ML estimates:

Within ML-r²SCAN, InGa3Ir4N4 (space group R-3m) is found to have an interband ε2 (0.5 eV) of 47.

Within ML-r²SCAN, Cr3 Mo2 N1 (space group Cmmm, No. 65) is found to have an interband ε2 (0.5 eV) of 60.

LaInCuGe12Pt5 (space group P-6m2) was studied in ML-r²SCAN, where its interband ε2 (0.5 eV) equals 83.

Rh1 Se5 (space group C2/m, No. 12) was studied in ML-r²SCAN, where its interband ε2 (0.5 eV) equals 30.6.